Neural-network predictions (not first-principles results)

With ML-r²SCAN with HSE06 band edges, we obtain for an erbium-for-terbium substitution (Er_{Tb}) in terbium tantalate (TbTaO4) (No. 15) (growth conditions giving the lowest defect formation energy) (remark: further charges may be stable) a formation energy with the Fermi level at midgap of 0.00 eV.